Approximate values from a learned model for known or invented materials (not simulated directly):

triclinic In4O9P2 (space group No. 2) by ML-DFT (r2SCAN) -> estimated least direct gap 2.35 eV